# Learned estimates of DFT results for materials that may not exist (not calculations)

1. Al1 Ca3 Na3 Sb4 in P6<sub>3</sub>mc, #186, Ca-site vacancy, in the growth that favours it most: ML-r²SCAN+rVV10 with HSE06 band edges (remark: further charges may be stable) defect formation energy E^f for a mid-gap Fermi level 0.7 eV
2. Hg1 Li2 S1 Se3 Si1 in Cm, #8, Li-site vacancy, in the growth that favours it most: ML-r²SCAN with HSE06 band edges (remark: further charges may be stable) defect formation energy E^f for a mid-gap Fermi level 0.4 eV
3. As4 In2 Si1 Zn1 in I-42m, #121, Cd interstitial defect: an ML model of the study of a defect (r²SCAN+rVV10, against HSE06's band edges) (remark: further charges may be stable) defect formation enthalpy at mid-gap E<sub>F</sub> under the growth conditions most favourable to the defect 2.2 eV
4. lithium thioantimonate in Pmn2<sub>1</sub>, #31, H interstitial defect: an ML model of the study of a defect (r²SCAN, against HSE06's band edges) (remark: further charges may be stable) defect formation enthalpy at mid-gap E<sub>F</sub> under the growth conditions most favourable to the defect 1.3 eV
5. Al3 As6 Cs4 Cu1 Li2 in P2<sub>1</sub>/c, #14, Cu-site vacancy, in the growth that favours it most: ML-r²SCAN with HSE06 band edges (remark: further charges may be stable) defect formation energy E^f for a mid-gap Fermi level 0.4 eV
6. Na3Li8MgAs5 in Pccn, interstitial Na, in the growth that favours it most: ML-r²SCAN+rVV10 with HSE06 band edges (remark: further charges may be stable) defect formation energy E^f for a mid-gap Fermi level 1.3 eV
7. Ba1 O7 Si2 Zn2 in Cmcm, #63, Cl incorporated on the O sublattice, in the growth that favours it most: ML-r²SCAN with HSE06 band edges (remark: further charges may be stable) defect formation energy E^f for a mid-gap Fermi level 1.2 eV
8. C<sub>16</sub>H<sub>14</sub>N<sub>4</sub>O<sub>4</sub> in P-1, #2, H self-interstitial, in the growth that favours it most: ML-r²SCAN with HSE06 band edges (remark: further charges may be stable) defect formation energy E^f for a mid-gap Fermi level 1.1 eV
9. Ba5 O6 Sr1 in C2/m, #12, Ni incorporated on the Sr sublattice, in the growth that favours it most: ML-r²SCAN with HSE06 band edges (remark: further charges may be stable) defect formation energy E^f for a mid-gap Fermi level 1.7 eV
10. ordered Hg<sub>0.5</sub>Zn<sub>0.5</sub>O in Cm, #8, Hg-on-Zn antisite, in the growth that favours it most: ML-r²SCAN+rVV10 with HSE06 band edges (remark: further charges may be stable) defect formation energy E^f for a mid-gap Fermi level 0.5 eV
11. lead(II) oxide in Pbcm, #57, Li incorporated on the Pb sublattice, in the growth that favours it most: ML-r²SCAN+rVV10 with HSE06 band edges (remark: further charges may be stable) defect formation energy E^f for a mid-gap Fermi level 0.6 eV
12. CuInS2 in P-4m2, Sn on In's site, in the growth that favours it most: ML-r²SCAN with HSE06 band edges (remark: further charges may be stable) defect formation energy E^f for a mid-gap Fermi level 0.3 eV
13. Mg3Ga2N4 in C2/c, interstitial Te: an ML model of the study of a defect (r²SCAN, against HSE06's band edges) (remark: further charges may be stable) defect formation enthalpy at mid-gap E<sub>F</sub> under the growth conditions most favourable to the defect 7.0 eV
14. zinc metatitanate in R3c, #161, Mn incorporated on the Ti sublattice: an ML model of the study of a defect (r²SCAN, against HSE06's band edges, with one trapped carrier's self-interaction removed) (remark: further charges may be stable) defect formation enthalpy at mid-gap E<sub>F</sub> under the growth conditions most favourable to the defect 0.2 eV
15. Mg3 N4 Sr1 Ti1 in I4<sub>1</sub>/a, #88, Al incorporated on the Mg sublattice, in the growth that favours it most: ML-r²SCAN with HSE06 band edges (remark: further charges may be stable) defect formation energy E^f for a mid-gap Fermi level -0.4 eV
16. Ba2 Ca1 Mo1 O6 in P3, #143, K incorporated on the Ba sublattice, in the growth that favours it most: ML-r²SCAN with HSE06 band edges (remark: further charges may be stable) defect formation energy E^f for a mid-gap Fermi level 0.4 eV
17. As4S4 in C2/c, N on S's site: an ML model of the study of a defect (r²SCAN+rVV10, against HSE06's band edges) (remark: further charges may be stable) defect formation enthalpy at mid-gap E<sub>F</sub> under the growth conditions most favourable to the defect 2.5 eV
18. aluminum niobate in C2/m, #12, Mn incorporated on the Al sublattice: an ML model of the study of a defect (r²SCAN, against HSE06's band edges) (remark: further charges may be stable) defect formation enthalpy at mid-gap E<sub>F</sub> under the growth conditions most favourable to the defect 0.2 eV
19. InAlMoSe4 in I-4, Ag on Al's site, in the growth that favours it most: ML-r²SCAN+rVV10 with HSE06 band edges (remark: further charges may be stable) defect formation energy E^f for a mid-gap Fermi level 1.1 eV
20. As3 La1 Zn3 in R-3, #148, As-on-Zn antisite, in the growth that favours it most: ML-r²SCAN with HSE06 band edges (remark: further charges may be stable) defect formation energy E^f for a mid-gap Fermi level 1.8 eV
21. scandium vanadate in I4<sub>1</sub>/a, #88, Mg incorporated on the Sc sublattice, in the growth that favours it most: ML-r²SCAN with HSE06 band edges (remark: further charges may be stable) defect formation energy E^f for a mid-gap Fermi level 1.0 eV
22. ordered Mg<sub>0.75</sub>Zn<sub>0.25</sub>O in Cm, #8, Na interstitial defect: an ML model of the study of a defect (r²SCAN, against HSE06's band edges) (remark: further charges may be stable) defect formation enthalpy at mid-gap E<sub>F</sub> under the growth conditions most favourable to the defect 1.2 eV
23. Ba3Ge2As4 in P-1, Ba on Ge's site, in the growth that favours it most: ML-r²SCAN+rVV10 with HSE06 band edges (remark: further charges may be stable) defect formation energy E^f for a mid-gap Fermi level 2.5 eV
24. SrCdCo2O5 in Cm, F on O's site, in the growth that favours it most: ML-r²SCAN with HSE06 band edges (remark: further charges may be stable) defect formation energy E^f for a mid-gap Fermi level 0.3 eV
25. iridium diarsenide in P2<sub>1</sub>/c, #14, Mo incorporated on the As sublattice, in the growth that favours it most: ML-r²SCAN with HSE06 band edges (remark: further charges may be stable) defect formation energy E^f for a mid-gap Fermi level 2.8 eV
26. Ga4 O8 Pb1 in C2/m, #12, Li interstitial defect, in the growth that favours it most: ML-r²SCAN with HSE06 band edges (remark: further charges may be stable) defect formation energy E^f for a mid-gap Fermi level -0.4 eV
27. BeAl2SiO6 in Pnma, interstitial H: an ML model of the study of a defect (r²SCAN+rVV10, against HSE06's band edges) (remark: further charges may be stable) defect formation enthalpy at mid-gap E<sub>F</sub> under the growth conditions most favourable to the defect 2.1 eV
28. Cd1 Mg2 Se3 in Cc, #9, B incorporated on the Se sublattice: an ML model of the study of a defect (r²SCAN, against HSE06's band edges) (remark: further charges may be stable) defect formation enthalpy at mid-gap E<sub>F</sub> under the growth conditions most favourable to the defect 4.1 eV
29. Li5BrO6 in C2/m, C on O's site, in the growth that favours it most: ML-r²SCAN with HSE06 band edges (remark: further charges may be stable) defect formation energy E^f for a mid-gap Fermi level 6.7 eV
30. Sr2La2O5 in P21/m, Sr on La's site, in the growth that favours it most: ML-r²SCAN with HSE06 band edges (remark: further charges may be stable) defect formation energy E^f for a mid-gap Fermi level -0.3 eV
31. Ga3 N3 O1 Zn1 in P1, #1, H interstitial defect, in the growth that favours it most: ML-r²SCAN with HSE06 band edges (remark: further charges may be stable) defect formation energy E^f for a mid-gap Fermi level 0.9 eV
32. Al4Sb3As in I-42m, Ti on Al's site, in the growth that favours it most: ML-r²SCAN+rVV10 with HSE06 band edges (remark: further charges may be stable) defect formation energy E^f for a mid-gap Fermi level 1.8 eV